Machine-learning estimates, not calculations

formula, symmetry, case, theory, remark, result
zinc-blende GaAs, -, V_Ga defect as a nearest neighbour of substitutional La on the Ga site, surrogate HSE06, shallow levels aren't counted, E_C − ε(-1/-2) 0.74 eV
sapphire (Al2O3), -, S on the O site paired with a K interstitial, estimated HSE06, -, pair binding energy for a Fermi level at mid-gap 0.21 eV
litharge-type SnO, -, complex of the Al-on-Sn substitution and Ta at a site normally held by Sn at nearest-neighbour separation, estimated HSE06, -, binding energy (positive if they attract) (Al_Sn(0) + Ta_Sn(+1) → Al_Sn–Ta_Sn(+1)) 0.05 eV
sphalerite ZnTe, -, one Ge atom in place of a host Zn atom and a single Zn vacancy side by side, surrogate HSE06, shallow levels aren't counted, 0/-2 charge-state transition energy above the VBM 1.45 eV
bulk 2H-WS2, -, O_S-Fe_i pair, surrogate HSE06, -, fixed-charge binding energy (q = +2) 0.07 eV
zinc-blende GaSb, -, interstitial Cu atom as a nearest neighbour of substitutional Ca on the Ga site, estimated HSE06, -, neutral binding energy 1.14 eV
bixbyite In2O3, Ia-3, complex of an extra H atom between lattice sites and Be at an interstitial site at nearest-neighbour separation, ML-predicted HSE06, shallow levels aren't counted, +3/+1 thermodynamic level below the CBM 0.18 eV
CuAu-type InGaAs2, -, "missing indium atom beside fluorine on the arsenic site, an ordered alloy", estimated HSE06, -, binding energy for all-neutral constituents 2.77 eV
polar orthorhombic HfO2, -, Sc_Hf substitutional defect in the first coordination shell of one Mo atom in place of a host Hf atom, ML-predicted HSE06, -, binding energy for all-neutral constituents 2.74 eV
Si-I, -, Sc on Si's site next to interstitial Cl, estimated HSE06, shallow levels aren't counted, position of the +1/0 level above the VBM 0.12 eV
TiO2, P42/mnm, "+1 state of Al in interstitial configuration, rutile", ML-predicted HSE06, -, rate-limiting migration barrier 1.1 eV
wurtzite AlN, -, complex of Ga replacing an Al atom and a Na interstitial, estimated HSE06, -, binding energy with pair and constituents neutral 0.09 eV
"Hf0.5Zr0.5O2 in hafnia's polar orthorhombic form, with Hf and Zr in alternate (001) planes", -, F_O-P_O pair, ML-HSE06, shallow levels aren't counted, energy of the +4/+2 transition above the valence band top 2.3 eV
InGaZnO4, P2/m, "Ca on In's site next to a vacancy of O, an ordered alloy", ML-HSE06, shallow levels aren't counted, "+1/-1 level, VBM-referenced 2.87 eV"
CaF2, Fm-3m, complex of In at a Ca site and Mn replacing a Ca atom, estimated HSE06, -, "binding energy, neutral complex from neutral partners 1.41 eV"
monoclinic ZrO2, P21/c, extra Li atom between lattice sites immediately neighbouring an extra Li atom between lattice sites, surrogate HSE06, -, binding energy (positive if they attract) (Li_i(+1) + Li_i(+1) → Li_i–Li_i(+2)) -0.02 eV